Estimates from a network trained on simulations (not first-principles results).

amorphous zirconium lanthanum silicon oxide (La/(Zr+La+Si) = 0.23, Si/(Zr+La+Si) = 0.12) by ML-r2SCAN+rVV10 (remark: a learned potential made the glass) -> density 5.36 g cm⁻³
Zr2IrAl3 (space group R-3m), (0001) surface by ML-r2SCAN meta-GGA -> surface energy σ 2.02 J m-2